AgHfF₆ (No. 225) by ML-HSE => electronic dielectric constant 2.30
Ca3ZnO (Pm-3m) by ML-r²SCAN => estimated bandgap energy 0.00 eV
GaAs₁₋ₓSbₓ (x = 0.4375)/Al₀.₄₃₇₅Ga₀.₅₆₂₅As₀.₄₃₇₅Sb₀.₅₆₂₅ heterojunction, (001) orientation, at the in-plane lattice constant of GaAs by ML-HSE06 + SOC (remark: this method failed a lab check) => E_v(GaAs₀.₅₆₂₅Sb₀.₄₃₇₅) - E_v(Al₀.₄₃₇₅Ga₀.₅₆₂₅As₀.₄₃₇₅Sb₀.₅₆₂₅) 0.06 eV
Sc₅Si₃/SiGe(001) interface by ML-r²SCAN with HSE06 band edges (remark: this method failed a lab check) => n-type barrier height 0.36 eV
Ba2PbO4 (I4/mmm), La on Ba's site by ML-r²SCAN with HSE06 band edges (remark: further charges may be stable) => (+/0) level relative to the valence band maximum 2.48 eV
Co₂CuNi₉AgIr₂Pt₉ (No. 123) by ML-r²SCAN => estimated bandgap energy 0.00 eV
1L MoTe₂/TiS₂ interface by ML-r²SCAN+rVV10 with HSE06 band edges (remark: this method failed a lab check) => n-type barrier height 1.42 eV
TiZn₈Rh₃S₁₆ (No. 62) by ML-r²SCAN+rVV10 (remark: without LO-TO splitting) => maximum zone-center phonon frequency (no LO-TO splitting) 428 cm⁻¹